ML-DFT-HSE06 predicts that La<sub>2</sub>SbH<sub>3</sub> (C2/m, monoclinic) has a predicted electronic band gap of 1.06 eV. ML-DFT-HSE06 predicts that SrCo4O8 (C2/m) has a predicted electronic band gap of 2.58 eV.